Approximate values from a learned model (not first-principles results):

| formula | symmetry | system | functional | remark | result |
|---|---|---|---|---|---|
| γ-calcium orthogermanate | - | Sb substitutional on Ge | ML-DFT-HSE06 | further charges may be stable | (+/0) level relative to the valence band maximum 3.6 eV |
| Be2Hg2SO3 | P21 | at 300 K | ML-DFT-r2SCAN | - | kL (no isotope scattering) 2.0 W/m·K |
| Bi1 Ga1 Ir2 S6 (102) surface | P2_1/m | from the bulk band edges | ML-r2SCAN+rVV10 | - | E_vac − E_VBM 5.3 eV |
| Cr1 Cu1 Ge1 | C2/m | - | ML-DFT-r2SCAN | - | rigidity modulus 51 GPa |